Predictions of a model fitted to DFT for real and hypothetical materials (not simulated directly).

crystal	space group	system	method	ionization potential [eV]
Cd3Y4F18	I-43m	(110) slab, from the bulk band edges	ML-HSE06	10.07